Cs2Rb2CuAg3S4 (space group P21/m), at 300 K by ML-r2SCAN → isotopically pure lattice thermal conductivity 0.48 W/(m K)
monoclinic ClF·HF (space group P2_1, monoclinic) by ML-r2SCAN → formation energy -1.00 eV per atom
Ra2HoBiO6 (space group Fm-3m) by ML-r2SCAN → shear modulus 79 GPa
cubic Fe2 Sc1 Ti1 (space group Fm-3m, cubic), (110) surface by ML-r2SCAN → work function 3.99 eV
bilayer CuC2OH2Br by ML-r²SCAN+rVV10 (remark: this method failed a lab check) → work of separation 0.253 J/m²
orthorhombic ScSi (111) contact on trigonal HfS2 (0001) by ML-r²SCAN+rVV10 with HSE06 band edges (remark: this method failed a lab check) → electron barrier 0.22 eV
rhombohedral Mg1 Rh2 Sn4 (space group R-3m, rhombohedral) by ML-HSE06 → estimated band gap 0.00 eV
hexagonal B5 Sc3 Si1 (space group P-62m, hexagonal) by ML-r²SCAN+rVV10, quasi-harmonic to first order → mean linear thermal expansion at 300 K by r2SCAN 7.1 10⁻⁶/K
hexagonal Al3 Rh1 Ta2 (space group P6_3/mmc, hexagonal) by ML-r²SCAN, from the Fermi surface → mean plasma frequency 3.29 eV
orthorhombic B7 C1 Co20 Hf8 Mn4 (space group Cmce, orthorhombic) by ML-r2SCAN → shear modulus 127 GPa
monoclinic rubidium hydrogen sulphate (RbHSO4) (space group P2_1/c, monoclinic) by ML-r2SCAN → electron effective mass 0.54 electron masses
monoclinic Bi2 C1 Sc6 Se3 (space group C2/m, monoclinic) by ML-r2SCAN → plasma frequency 2.78 eV